Rough figures, taken from calculations and perturbed at random.

Based on approximate r²SCAN (VASP, relaxed, k points: 4, spin orbit: False), the segregation energy from the bulk for Si-site In at the junction of amorphous Ni₀.₅₀(Si,Ge)0.50 with Si₀.₅Ge₀.₅ (sample no. 3, layer 5, site no. 1, local environment: 2 Ge, 2 Si) is estimated at about -0.2 eV.
Density functional theory with approximate HSE06 + spin-orbit coupling puts the segregation energy from the bulk for Si-site In at the junction of amorphous Ti₀.₃₃(Si,Ge)0.67 with Si₀.₅Ge₀.₅ (sample no. 4, layer 3, site no. 1, local environment: 3 Ge, 1 Si) at -0.7 eV.
The value we adopt for the approximate HSE06 + spin-orbit coupling segregation energy from the bulk of As substituting for Si in plane 5 (site 1, 4 Si neighbors) at the a-Mo₀.₃₃Si₀.₆₇/Si interface, sample 1 is about -0.52 eV.
Turning to Al for Si in plane 2 (site 3, with 4 Si as neighbours) at a contact of amorphous Zr0.50Si0.50 on Si, sample 1, the approximate HSE06 + spin-orbit coupling segregation energy from the bulk amounts to about -0.71 eV.
Within approximate HSE06 + spin-orbit coupling, the segregation energy from the bulk for the Ge-site C impurity in the a-Ti₀.₅₀(Si,Ge)0.50 contact layer on Si₀.₅Ge₀.₅ (sample 10, site 11, coordination shell: 6 Ti, 2 Si) comes to -0.30 eV.
The table lists the approximate r²SCAN (VASP, relaxed, k points: 4) segregation energy from the bulk for B substituting for Si in plane 4 (site 1, 4 Si neighbors) at the a-Ti₀.₅₀Si₀.₅₀/Si interface, sample 6 as about -0.66 eV.
We consider a-Ti₀.₆₂(Si,Ge)0.38/Si₀.₅Ge₀.₅ interface model 1 with B_Ge in plane 2 (site 3, first shell of 2 Ge and 2 Si), for which the approximate r²SCAN (VASP, relaxed) segregation energy from the bulk is about 0.42 eV.
The approximate HSE06 + spin-orbit coupling result for the segregation energy from the bulk of B_Si in the film at the a-Ti₀.₅₀Si₀.₅₀/Si interface (sample 17, site 10, neighbors: 6 Ti, 1 Si) is -1.01 eV.
For reference, the approximate HSE06 (VASP, unrelaxed, k points: 2) segregation energy from the bulk for Al for Si in plane 2 (site 2, with 4 Si as neighbours) at a contact of amorphous Ti0.33Si0.67 on Si, sample 4 is -0.49 eV.
In the case of Al_Ge on the film side of the a-Ti₀.₃₃(Si,Ge)0.67/Si₀.₅Ge₀.₅ contact (sample 3, site 6, neighbors: 3 Ti + 1 Ge + 2 Si), the segregation energy from the bulk from approximate HSE06 + spin-orbit coupling is about -0.7 eV.
Method: approximate r²SCAN (VASP, relaxed, force limit: 0.01); property: segregation energy from the bulk; structure: the S-for-Ge substitution at site 3 in plane 1 of the a-Ti₀.₅₀(Si,Ge)0.50-on-Si₀.₅Ge₀.₅ contact (coordination 3 Ti + 2 Ge + 1 Si, sample 2); value: about -2.03 eV.
Entry for substitutional Se on Ge site 3 (4 Ti and 3 Si neighbors) in the amorphous Ti₀.₅₀(Si,Ge)0.50 contact film on Si₀.₅Ge₀.₅ (wide sample 3): approximate r²SCAN (VASP, unrelaxed) segregation energy from the bulk = about -1.33 eV.
Approximate r²SCAN (VASP, relaxed, k points: 4) puts the segregation energy from the bulk for a substitutional phosphorus impurity at the amorphous-Co₀.₅₀Si₀.₅₀-on-Si contact (sample 1, atomic plane 2, Si site 2, first shell of 1 Co and 4 Si) at -0.96 eV.
For the segregation energy from the bulk for a substitutional indium impurity at the amorphous-Ti₀.₅₀Si₀.₅₀-on-Si contact (sample 5, atomic plane 3, Si site 4, first shell of 1 Ti and 4 Si), the approximate r²SCAN (VASP, relaxed, spin orbit: False) value is -1.3 eV.
